Estimates from a network trained on simulations for materials that may not exist (not first-principles results)

InP/AlAs0.875Sb0.125, (110) orientation, at the in-plane lattice constant of Si by ML-HSE06 with spin–orbit coupling (remark: this method failed a lab check) => conduction band offset (second layer relative to the first layer) 0.1 eV
CoIn2/diamond(001) contact by ML-DFT-r2SCAN => interfacial energy 4.3 J/m2
Y2Al4In9N15 (P31m), neutral In vacancy, In-rich by ML-DFT-PBEsol => defect formation energy 4.5 eV
orthorhombic Zr2ZnBaN4(100) slab (Cmcm) by ML-DFT-r2SCAN => IP 3.1 eV
β-Al1.5In0.5O3/β-AlGaO3, (−201) orientation, at the in-plane lattice constant of β-Al0.25Ga1.75O3 by an ML model of a dielectric-dependent hybrid with spin–orbit coupling (remark: this method failed a lab check) => valence band offset (first layer relative to the second layer) 0.2 eV
Cu3Au2Ga (P-3) by ML-r2SCAN, quasi-harmonic to first order => average linear CTE at room temperature (r2SCAN) 19 ×10⁻⁶ K⁻¹
tetragonal SnBi2PbBa4O12(130) slab (P4/m), from the bulk band edges by ML-DFT-HSE06 => IP 5.6 eV
Ni4V2O9 (Pbcn), neutral O vacancy, O-rich by ML-DFT-r2SCAN => defect formation energy 3.7 eV
orthorhombic Zn4Ag2Y (Cmmm) by ML-DFT-r2SCAN => predicted band gap 0.0 eV
Zn0.6875Mg0.3125S0.4375Se0.5625/In0.5625Al0.4375As, (001) orientation, at the in-plane lattice constant of GaAs by ML-HSE06 with spin–orbit coupling (remark: this method failed a lab check) => conduction band offset (second layer relative to the first layer) -0.2 eV
Ba0.5Pb0.5TiO3/PbHfO3, (001) orientation, at the in-plane lattice constant of KTa0.5Sb0.5O3 by an ML model of a dielectric-dependent hybrid with spin–orbit coupling (remark: this method failed a lab check) => conduction band offset (second layer relative to the first layer) 0.5 eV
rhombohedral Ni15Ce2Ge2(0001) slab (R-3m) by ML-RPBE => ΔE_S (RPBE) -2.2 eV